A fitted model's guesses for known or invented materials (not calculations):

Q: What does ML-r2SCAN+rVV10 shifted to the HSE06 gap give for YScS3 in C2/m?
A: The birefringence at long wavelengths is 0.07.